Surrogate-model predictions

Formula  System  Theory  Remark  Transition level for +4/+3 relative to the VBM [eV]
monoclinic HfO2  Zr_Hf-Hf_i complex  surrogate HSE06  shallow levels aren't counted  3.37